The (221) face of CrS (chromium(II) sulfide) (Pm-3m) was studied in ML-r²SCAN, where its work function equals 4.61 eV.

The (100) face of cerium nickel boride (CeNi3B) (Pm-3m) was studied in ML-r2SCAN+rVV10, where its work function equals 3.66 eV.

Within ML-r²SCAN, the (10-10) face of Ga6ON5 (P3m1) is found to have a work function of 4.86 eV.

Within ML-r²SCAN, the (10-11) face of Ni3Cd2AsO8 (R-3m) is found to have a work function of 4.23 eV.

Within ML-r²SCAN, the (100) face of Tb-Mg compound TbMg (Pmma) is found to have a work function of 3.53 eV.

The (11-20) face of Ba-Mg-Sc-Ru compound Ba3Mg8ScRu4 (R-3c) was studied in ML-r²SCAN, where its work function equals 2.75 eV.

The (10-10) surface of HfP (P63/mmc) was studied in ML-r²SCAN, where its work function equals 4.02 eV.

The (100) face of Sc-Mg-Pd-Sn compound ScMgPdSn (F-43m) was studied in ML-r²SCAN, where its work function equals 3.87 eV.

The (001) face of ruthenium thulium oxide (RuTmO) (Cmcm) was studied in ML-r²SCAN, where its work function equals 3.30 eV.

The (001) face of copper palladium germanide (CuPdGe) (Pnma) was studied in ML-r²SCAN, where its work function equals 4.61 eV.

The (203) face of Th-Mg-Cd compound Th2Mg19Cd2 (P2/m) was studied in ML-r²SCAN, where its work function equals 3.70 eV.

Within ML-r2SCAN+rVV10, the (102) face of yttrium bismuth telluride (Y4Bi3Te3) (P4mm) is found to have a work function of 3.97 eV.

Within ML-r²SCAN, the (103) face of Zr-Ag compound Zr4Ag3 (I4/mmm) is found to have a work function of 3.87 eV.

The (100) surface of Sr2MgRh4Sb3 (P-4m2) was studied in ML-PBEsol, where its work function equals 3.77 eV.

The (1-10) face of Rh9NiZn4Al6Zr (P1) was studied in ML-r²SCAN, where its work function equals 4.59 eV.

The (100) face of Bi-Pd compound Bi3Pd2 (P4/mbm) was studied in ML-r²SCAN, where its work function equals 4.20 eV.

The (331) face of Heusler Pd2YSb was studied in ML-r²SCAN, where its work function equals 3.90 eV.

The (210) surface of ErTiGe (F-43m) was studied in ML-r²SCAN, where its work function equals 3.41 eV.

The (10-10) face of Cr2AsTe6 (P-31m) was studied in ML-r2SCAN+rVV10, where its work function equals 4.97 eV.

Within ML-r²SCAN, the (10-10) face of Hf3SbS2 (P63/mmc) is found to have a work function of 3.82 eV.

The (2-1-11) surface of Nb6C5 (P3112) was studied in ML-r²SCAN, where its work function equals 3.73 eV.

Within ML-r²SCAN, the (012) surface of NiNbN2 (Pnma) is found to have a work function of 4.52 eV.

The (100) face of Nb-Fe-Pd-Ru compound Nb5Fe5Pd18Ru12 (C2) was studied in ML-r²SCAN, where its work function equals 4.64 eV.

The (0001) face of aluminum molybdenum nitride (AlMo3N5) (R-3m) was studied in ML-r²SCAN, where its work function equals 5.12 eV.

Within ML-r²SCAN, the (10-10) face of LiTeSbP (P63mc) is found to have a work function of 4.45 eV.

Within ML-r²SCAN, the (21-30) face of Th-Pd-Bi compound Th6PdBi2 (P-62m) is found to have a work function of 3.22 eV.

The (100) face of Ba-Cu-In compound Ba3Cu2In4 (C2/m) was studied in ML-r²SCAN, where its work function equals 2.48 eV.

Within ML-r²SCAN, the (10-10) face of strontium nickel germanide (SrNi2Ge) (P63/mmc) is found to have a work function of 3.55 eV.

The (001) face of tantalum boride (Ta3B) (Pmmn) was studied in ML-r²SCAN, where its work function equals 4.50 eV.

Within ML-r²SCAN, the (110) face of Er-Mn-Al compound ErMn4Al8 (I4/mmm) is found to have a work function of 4.23 eV.

Within ML-r²SCAN, the (001) face of cadmium palladium selenide (CdPdSe4) (P21/c) is found to have a work function of 5.04 eV.

Within ML-r²SCAN, the (103) face of La3SbSe2 (Immm) is found to have a work function of 2.70 eV.